Surrogate-model predictions

monoclinic zirconium dioxide, sulfur dopant on an oxygen site next to a carbon dopant on an oxygen site
functional: estimated HSE
binding energy E_b (isolated defects minus complex) for neutral defects: 1.53 eV